## monoclinic SiBrCl<sub>2</sub> in P2<sub>1</sub>/c
ML-r²SCAN results
predicted bandgap energy: 5.1 eV

## orthorhombic AlSbSe<sub>3</sub>(110) slab in Cmc2<sub>1</sub>
an ML model of the study of adsorption in HSE06 (starting from r2SCAN's structures) results
O adsorption energy (HSE06): 1.3 eV

## 1L-h-BN contacted by Ru (11-20)
ML-r2SCAN+rVV10 results
work of separation without relaxation: 1.2 J/m2

## TiFe<sub>2</sub>/GaSb (110) interface
ML-r2SCAN with HSE06 band edges results
remark: this method failed a lab check
electron injection barrier: 0.3 eV

## triclinic Cr<sub>4</sub>H<sub>4</sub>BrCu<sub>3</sub>N<sub>6</sub> in P-1
ML-r2SCAN+rVV10 results
effective mass of electrons: 3 m0

## Y in Fm-3m, dilute Al solute
ML-r²SCAN results
enthalpy of solution from the pure element: -0.7 eV

## amorphous Zr<sub>0.8</sub>Cr<sub>0.2</sub> alloy
ML-r²SCAN results
remark: a learned potential made the glass; the modulus is about 15% above a fully relaxed glass's
Young's modulus (Y): 64 GPa

## Ni5Ga3 on Si(111)
ML-r²SCAN results
interfacial energy: 0.1 J/m2

## trigonal UNaF<sub>4</sub> in P3
ML-r2SCAN+U results
remark: without LO-TO splitting
maximum zone-center phonon frequency (no LO-TO splitting): 417 cm^-1

## rhombohedral NbAl<sub>3</sub>O<sub>6</sub> in R-3, temp. 300 K
ML-r²SCAN results
κ<sub>lat</sub> without phonon-isotope scattering: 10 W/m-K

## Lu2Pd3S6 in C2/c
ML-r²SCAN results
predicted bandgap energy: 1.0 eV

## a-Bi<sub>2</sub>O<sub>3</sub>-TiO<sub>2</sub>-Nb<sub>2</sub>O<sub>5</sub>-HfO<sub>2</sub> (25.7 mol% Bi<sub>2</sub>O<sub>3</sub>, 23.6 mol% HfO<sub>2</sub> and 13.2 mol% Nb<sub>2</sub>O<sub>5</sub>, balance TiO<sub>2</sub>)
ML-r2SCAN with HSE06's shift results
remark: a learned potential made the glass; this method failed a lab check
predicted optical band gap E<sub>g</sub> from the Tauc plot: 3.8 eV